Estimates, from a fitted model

# ML-estimated fundamental band gap [electron volts]; ML-estimated total thermal conductivity [W/(m K)]; ML-estimated formation energy [eV/atom]
MgMn0.99Ti0.01O3 2.1 5.8 -2.4
CuGa0.36In0.64Se2 (I-42d) 1.2 3.5 -0.54
AgErS3Sc 1.9 1.1 -1.8
SrNb2I2O11 3.2 1.1 -1.9
Tb1.97Sm0.03O3 4.5 5.4 -3.9
CaY6ZrGe3O18 5.5 2.6 -3.3
Rb2ZnGe3Te8 1.1 0.64 -0.46
B2MnS4 3.2 6.0 -0.73